| crystal | symmetry | functional | surface energy [J/m2] |
|---|---|---|---|
| triclinic In$_2$SiO$_3$(001) | #1 | ML-r2SCAN | 0.24 |